Surrogate-model predictions

P63/mmc RhTe(10-10) on R3m NiS(02-21) was studied in estimated r2SCAN+rVV10, where its interfacial work of separation equals 0.84 J/m^2. P63/mmc Er(0001) on a P3121 AlPO4(0001) substrate was studied in estimated r2SCAN+rVV10 (remark: this method failed a lab check: work of separation), where its interfacial work of separation equals 2.56 J/m^2. Fm-3m Cu(111) on a R-3m NaN3(01-12) substrate was studied in estimated r2SCAN+rVV10 (remark: this method failed a lab check: work of separation), where its interfacial work of separation equals 0.5 J/m^2. Within estimated r2SCAN+rVV10, Pmmn Ag3Sn(001) on a P63/mmc Ru2B3(10-12) substrate is found to have an interfacial work of separation of 2.73 J/m^2.